Approximate values from a learned model for known or invented materials (not first-principles results).

According to ML-DFT-r2SCAN, Mg2Rh5SnB2 [Pmmm] has a Fermi-level density of states of 0.21 per eV per atom.